Within ML-r2SCAN, cubic LiIr5S8 (F-43m) is found to have a normalized volume derivative of the magnetic moment, (V/M)(dM/dV) of 1.02.

Within ML-r2SCAN, tetragonal Y2Pd3CuBa4 (P-4m2) is found to have an absorptive part of the interband relative permittivity at 0.5 eV of 52.

monoclinic YAs3O9 (Cc) was studied in ML-r2SCAN, where its highest zone-centre LO frequency equals 1019 1/cm.

CuNbF6 (Cmcm) was studied in ML-r2SCAN+U, where its normalized volume derivative of the magnetic moment, (V/M)(dM/dV) equals -0.04.

Within ML-r2SCAN, monoclinic HfV5B2MoS (P21/c) is found to have an absorptive part of the interband relative permittivity at 0.5 eV of 77.

Within ML-r2SCAN+rVV10, Sr8FBi5 (P3121) is found to have an n-type DOS effective mass of 0.133 mₑ.

triclinic Ga3Ni6Se4O22 (P-1) was studied in ML-r2SCAN, where its electron effective mass along the c axis equals 0.88 mₑ.

Within ML-r2SCAN, Cu3MgS4 (I-42m) is found to have a DOS at EF of 0.72 per eV per atom.

Within ML-r2SCAN, orthorhombic Ca2Cd5Si8O22(OH)2 (Imm2) is found to have a first-moment Debye temperature of 1010 K.

Within ML-r2SCAN+U, ZnSc2TeO6 (R3) is found to have a mh (∥ ab) of 3.2 mₑ.

Within ML-r2SCAN, rhombohedral MnTaTe4 (R3) is found to have a T_Debye of 153 K.

Within ML-r2SCAN, rhombohedral Sr2LaNbO6 (R-3) is found to have a vibrational contribution to the free energy at 600 K of -95 meV atom⁻¹.